Estimates, from a fitted model

Columns: ML-estimated band gap energy [eV]; ML-estimated average atomic volume [Å³]; ML-estimated bulk modulus B [GPa]; ML-estimated coefficient of thermal conductivity [W/(m K)]
Sn₄Se₉ 1.15, 26, 32.1, 5.1
O2TeY2 2.18, 19.0, 88, 5.01
HgICl 3.11, 34, 13.3, 0.433
Zn₀.₁₅Hg₀.₈₅S 1.22, 24, 57, 0.78
H₆C₂TeSBr₂ 2.42, 16.0, 10.2, 1.19
RbCo₀.₂₅Cd₀.₇₅Cl₃ 3.55, 27, 24.7, 0.78
Na₅HfP₃ 1.47, 23, 32.9, 1.91
Cs₀.₂₅Rb₀.₇₅InS₂ 3.23, 30, 24.7, 1.11